Machine-learning estimates, not calculations

SiO₂ (001) [I4̄2d] with a BaCl₂ (100) overlayer / ML-r²SCAN+rVV10 / work per unit area to separate the interface into two free surfaces 1.53 J m⁻²
SrCuAs (101̄2) with a SnSb₂Te₄ (0001) overlayer / ML-r²SCAN+rVV10 / work per unit area to separate the interface into two free surfaces 0.68 J m⁻²